Neural-network predictions for known or invented materials (not first-principles results):

ML-r2SCAN run on cubic Sc7NpS5 [Pm-3m, no. 221] finished: predicted SOC-corrected band gap = 0.0 eV
ML-r2SCAN run on Ca2Ir(OH)8 [P21/c] finished: lattice vibrational free energy at 200 K = 161 meV per atom
ML-HSE06 run on tetragonal LaBiO2S [I4mm, no. 107] finished: predicted lowest direct energy gap with spin–orbit effects = 2.4 eV
ML-r2SCAN run on tetragonal NaLuMo2O8 [I-4, no. 82] finished: spacing of the two lowest conduction bands in the spin channel of the CBM = 0.1 eV
ML-HSE06 run on tetragonal Al2GeO6 [P4_2/mnm, no. 136] finished: electron DOS mass mde = 2.1 m_e
ML-r2SCAN+rVV10 run on orthorhombic Ca4Rh [Cmce, no. 64] finished: C11 = 44 GPa
ML-r2SCAN run on tetragonal LaTa2NbN6 [I4/mmm, no. 139] finished: lowest plasmon frequency = 12 eV
ML-r2SCAN shifted to the HSE06 gap run on monoclinic KLa3YLu3GeS13 [P2_1, no. 4] finished: n at 589 nm = 2.5
ML-r2SCAN run on ScTi5Zn6 [C2/m] finished: reflectance at 550 nm = 54 %
ML-HSEsol run on tetragonal MgZnGe2P4 [I-4, no. 82] finished: net magnetic moment μ = 0.00 Bohr magnetons per atom
ML-r2SCAN run on tetragonal BiPd5B [P4/mmm, no. 123] finished: minimum Drude plasma frequency over polarization directions = 3.5 eV
ML-r2SCAN run on monoclinic Ba2CuFeF9 [P2_1, no. 4] finished: d ln M/d ln V = 0.0
ML-r2SCAN+rVV10 run on Hf0.9B0.1O1.32N0.42 glass (remark: a learned potential made the glass) finished: avg. bond length = 2.09 angstrom
ML-r2SCAN+rVV10 run on TiAs2Se6 [C2/m] finished: visible light transmittance of a 10 nm film = 42 %
ML-r2SCAN run on hexagonal Zr5CP3 [P6_3/mcm, no. 193] finished: resistivity scaling figure of merit ρλ for the best axis = 16 ×10⁻¹⁶ Ω m²
ML-r2SCAN run on monoclinic SrBa2TeO6 [C2/c, no. 15], at 300 K finished: median heat-carrier speed = 2.0 km s⁻¹